{"formula": "Cr3FeMoO11", "sg": "P-1", "xc": "ML-r2SCAN+U", "hole effective mass mp* [m0]": 6}
{"formula": "Ag₃Al₃As₆Li₄Na₂", "sg": "No. 157", "xc": "ML-r2SCAN+rVV10", "hole effective mass mp* [m0]": 0.4}
{"formula": "F₃Tl₂", "sg": "No. 12", "xc": "ML-DFT-r2SCAN", "hole effective mass mp* [m0]": 1.9}
{"formula": "F₁₁Ga₆O", "sg": "No. 38", "xc": "ML-r2SCAN+U", "hole effective mass mp* [m0]": 3}
{"formula": "KO₆TbVY", "sg": "No. 14", "xc": "ML-DFT-r2SCAN", "hole effective mass mp* [m0]": 4}
{"formula": "HgInBF4", "sg": "C2/m", "xc": "ML-r2SCAN+rVV10", "hole effective mass mp* [m0]": 0.4}
{"formula": "Si3GeC4", "sg": "P21", "xc": "ML-r2SCAN, averaged at 300 K, over all directions", "direction-averaged hole mass [m0]": 0.8}
{"formula": "Cd₆Ge₃Nb₂O₂₁Sr₄", "sg": "No. 14", "xc": "ML-DFT-r2SCAN", "hole effective mass mp* [m0]": 6}